Machine-learning estimates, not calculations

[surrogate r2SCAN meta-GGA] Al2O3 in R-3c, C migration by the vacancy mechanism, corundum, on Al's site, paired with a vacancy of Al, charge -2: migration barrier = 2.47 eV
[ML-HSE06 hybrid DFT] β-gallium sesquioxide, Li(Ga)-Mn(i) (remark: shallow levels aren't counted): (+1/0) charge transition level above the VBM = 2.29 eV
[ML-predicted HSE06 hybrid DFT] zinc-blende SiGe in F-43m, Ga on Ge's site next to Se on Si's site, an ordered alloy (remark: shallow levels aren't counted): (0/-1) charge transition level below the CBM = 0.05 eV
[ML-HSE06 hybrid DFT] bixbyite diindium trioxide, K(i)-Li(i): Eb for neutral pair from neutral constituents (positive if bound) = -0.19 eV
[surrogate HSE06 hybrid DFT] Ge in Fd-3m, Pd migration by the interstitial mechanism, diamond-cubic, charge +1: migration barrier = 0.14 eV
[estimated HSE06 hybrid DFT] 2H-tungsten(IV) selenide in P6_3/mmc, Sr(W)-Ta(W): Eb for (Sr(W)-Ta(W))′′′ formed from Sr(W)′′ + Ta(W)′ (positive if bound) = -0.81 eV
[estimated HSE06 hybrid DFT] HfO2 in Pca21, Sn on Hf's site next to Ti on Hf's site: Eb for (Sn(Hf)-Ti(Hf))′′′ formed from Sn(Hf)′′ + Ti(Hf)′ (positive if bound) = -0.04 eV
[ML-estimated HSE06 hybrid DFT] wurtzite gallium mononitride in P6_3mc, V(N)-Li(i): Eb for (V(N)-Li(i))•• formed from V(N)• + Li(i)• (positive if bound) = -0.19 eV
[ML-predicted HSE06 hybrid DFT] wurtzite aluminium nitride, Fe(Al)-V(N): Eb for Fermi level at the valence band maximum (positive if bound) = -0.09 eV
[ML-estimated HSE06 hybrid DFT] diamond (carbon), Cl(C)-Sb(C): Eb for (Cl(C)-Sb(C))•• formed from Cl(C)• + Sb(C)• (positive if bound) = -0.53 eV
[estimated HSE06 hybrid DFT] hafnon (hafnium(IV) silicate), F(O)-Si(Hf) (remark: shallow levels aren't counted): (+2/+1) charge transition level above the VBM = 0.23 eV
[ML-r2SCAN meta-GGA] rock-salt magnesium monoxide in Fm-3m, Pt hopping between interstitial positions, q=+1: migration barrier = 0.67 eV
[ML-HSE06 hybrid DFT] zinc-blende InP in F-43m, As on In's site next to Se on P's site: Eb for neutral pair from neutral constituents (positive if bound) = 0.59 eV
[ML-estimated HSE06 hybrid DFT] alpha-quartz silicon(IV) oxide in P3_221, Mg(Si)-Na(i) (remark: shallow levels aren't counted): (0/-1) charge transition level above the VBM = 2.1 eV
[ML-r2SCAN meta-GGA] zinc-blende aluminium arsenide in F-43m, As-vacancy-assisted migration of As-site N, q=+1: migration barrier = 2.66 eV
[estimated r2SCAN meta-GGA] cuprite red copper oxide in Pn-3m, Sn hopping between interstitial positions, q=+2: migration barrier = 0.6 eV
[surrogate HSE06 hybrid DFT] ordered Hf0.5Zr0.5O2 in Pc, Ta(Hf)-Ti(Hf), long-range-ordered alloy: Eb for (Ta(Hf)-Ti(Hf))•• formed from Ta(Hf)• + Ti(Hf)• (positive if bound) = 0.01 eV
[estimated HSE06 hybrid DFT] zinc-blende gallium monophosphide, Cd(Ga)-Mn(i): Eb for (Cd(Ga)-Mn(i))× formed from Cd(Ga)′ + Mn(i)• (positive if bound) = 0.68 eV
[estimated HSE06 hybrid DFT] monoclinic zirconium(IV) oxide, K(Zr)-Y(Zr): Eb for neutral pair from neutral constituents (positive if bound) = 1.09 eV
[ML-estimated HSE06 hybrid DFT] diamond cubic elemental silicon, Al(Si)-Pd(Si): Eb for Fermi level at the conduction band minimum (positive if bound) = 0.29 eV
[ML-estimated HSE06 hybrid DFT] Y2O3 in Ia-3, Si migration by the interstitial mechanism, bixbyite, charge +2: migration barrier = 1.86 eV
[surrogate HSE06 hybrid DFT] rutile tin(IV) oxide, Ca(Sn)-Ni(i): Eb for (Ca(Sn)-Ni(i))• formed from Ca(Sn)′ + Ni(i)•• (positive if bound) = 2.53 eV
[ML-estimated HSE06 hybrid DFT] indium gallium zinc oxide (InGaZnO4) in P2/m, Hf(In)-Mg(Ga), long-range-ordered alloy: Eb for neutral pair from neutral constituents (positive if bound) = 2.98 eV
[ML-HSE06 hybrid DFT] zinc-blende GaAs in F-43m, Te on As's site next to interstitial Co: Eb for Fermi level at the conduction band minimum (positive if bound) = -0.22 eV